Machine-learning estimates, not calculations

cubic diamond (C), C–Cu defect pair (C_i–Cu_i) by ML-predicted hybrid DFT (HSE06) -> binding energy (positive if they attract) (C_i(-1) + Cu_i(0) → C_i–Cu_i(-1)) 4.52 eV